Predictions of a model fitted to DFT for materials that may not exist:

Calculations on $\mathrm{Ru_{Al}}$ in Al1 Ga3 O6 in P$\bar{1}$, no. 2 with ML-r²SCAN with HSE06 band edges (remark: further charges may be stable) yield a transition level above valence band (0/-1) of 4.49 eV.

Calculations on NaTa4Ag3O12 in P-1 with ML-r²SCANh yield an electronic permittivity of 5.07.

Calculations on F3 Pd4 Sb1 in I4/mmm, no. 139 with ML-r²SCAN yield a formation energy of -0.91 eV per atom.

Calculations on ScPt$_{3}$/AlGaAs$_{2}$ (001) with ML-r²SCAN with HSE06 band edges (remark: this method failed a lab check) yield an electron barrier of 0.83 eV.

With ML-r²SCAN+rVV10, we obtain for Ag1 Cl3 Cs1 Rb1 in P2$_{1}$/m, no. 11 a mean electron effective mass of 0.55 electron masses.

With ML-r²SCAN+rVV10, from the Fermi surface, we obtain for Hg1 Se1 Sn1 in Cmme, no. 67 a mean plasma frequency of 3.15 eV.

Calculations on K2PoBr2Cl4 in I4/mmm with ML-r²SCAN+rVV10 yield a formation energy of -1.48 eV per atom.

With ML-r²SCAN+rVV10, we obtain for Au(001) on MgTiO3(10−14) (ilmenite structure) (remark: this method failed a lab check) a work of separation of 0.72 J/m².

With ML-r²SCAN with HSE06 band edges, we obtain for Cl on O's site in Ca2ZrO4 in P-3m1 (in the growth that favours it most) (remark: further charges may be stable) a formation energy with Fermi level in mid gap of 0.03 eV.

Calculations on the (100) surface of K4Ta7VF48 in P1 with ML-r²SCAN+D4 yield a surface energy of 0.11 J/m².

With ML-HSE, we obtain for Ga2 Mg1 O10 Ti3 in Amm2, no. 38 an electronic permittivity of 4.22.

With ML-r²SCAN, we obtain for B12 Fe1 Ge3 Hf5 Ta4 in R$\bar{3}$m, no. 166 a plasma frequency of 2.84 eV.